According to ML-r²SCAN+U+rVV10, V(S4O4)(OH)·3H2O (P-1, no. 2) has a valence-band hole effective mass of 7.0 mₑ. At the ML-r²SCAN+rVV10 level, ordered ZnTe0.8Se0.2 (P3m1, no. 156) shows a valence-band hole effective mass of 0.60 mₑ. At the ML-HSE06 with spin-orbit coupling where it matters, averaged at 300 K, over all directions level, BeAl2GeN4 (I-4, no. 82) shows a HSE06 mean hole effective mass m_h* of 1.18 mₑ. At the ML-r²SCAN+rVV10 level, C13H32Br2S2O2 (P1, no. 1) shows a valence-band hole effective mass of 18.7 mₑ. At the ML-r2SCAN meta-GGA level, Zn8In7Ga8CuS31 (Cmm2, no. 35) shows a valence-band hole effective mass of 3.5 mₑ. At the ML-r2SCAN meta-GGA level, Cs3RbFe4O12 (P-1, no. 2) shows a valence-band hole effective mass of 20.1 mₑ. According to ML-r2SCAN meta-GGA, RbNa3Si3BO14 (P-1, no. 2) has a valence-band hole effective mass of 17.2 mₑ. According to ML-r2SCAN meta-GGA, Zn16Hf7VO32 (C2/m, no. 12) has a valence-band hole effective mass of 20.8 mₑ. At the ML-HSE06 with spin-orbit coupling where it matters, averaged at 300 K, over all directions level, CsCdP (Cmcm, no. 63) shows a HSE06 mean hole effective mass m_h* of 0.58 mₑ. According to ML-HSE06 with spin-orbit coupling where it matters, averaged at 300 K, Fr2KBiF6 (Fm-3m, no. 225) has a HSE06 mean hole effective mass m_h* of 2.82 mₑ. According to ML-r²SCAN+rVV10, Cs2Si2CdBr6 (C2/m, no. 12) has a valence-band hole effective mass of 0.87 mₑ. At the ML-r²SCAN+rVV10 level, ErO(SeH) (P4/nmm, no. 129) shows a valence-band hole effective mass of 0.61 mₑ. At the ML-r2SCAN meta-GGA level, K3Na2Ti2OF11 (R3, no. 146) shows a valence-band hole effective mass of 40 mₑ. At the ML-r²SCAN+rVV10 level, ordered Mg0.2Hg0.8Te (I-4m2, no. 119) shows a valence-band hole effective mass of 0.56 mₑ. According to ML-r²SCAN+rVV10, Se20H18N2O6 (P-1, no. 2) has a valence-band hole effective mass of 3.4 mₑ. At the ML-r²SCAN+rVV10, without spin-orbit coupling, averaged at 300 K, over all directions level, Mg2CdAs2 (P3m1, no. 156) shows a direction-averaged hole mass of 0.48 mₑ. At the ML-r2SCAN meta-GGA level, PbInS(AsS4) (C2/c, no. 15) shows a valence-band hole effective mass of 1.16 mₑ. At the ML-r²SCAN+rVV10 level, BaSiTeSe2 (Pnma, no. 62) shows a valence-band hole effective mass of 0.82 mₑ. According to ML-r²SCAN+rVV10, CsK8Cl3O3 (P-1, no. 2) has a valence-band hole effective mass of 7.4 mₑ. At the ML-r2SCAN meta-GGA level, LiGd4H3Cl8 (Pm) shows a valence-band hole effective mass of 3.7 mₑ. According to ML-r2SCAN meta-GGA, BaZn2F6 (P-31m, no. 162) has a valence-band hole effective mass of 7.6 mₑ. According to ML-r2SCAN meta-GGA, ErY3Ti4Si2O18 (P2_1, no. 4) has a valence-band hole effective mass of 7.8 mₑ. At the ML-r²SCAN+rVV10 level, CdAc3O3(OH)5·H2O (P-1, no. 2) shows a valence-band hole effective mass of 3.6 mₑ. At the ML-r²SCAN+rVV10 level, RbPrCdSe3 (Cmcm, no. 63) shows a valence-band hole effective mass of 0.97 mₑ.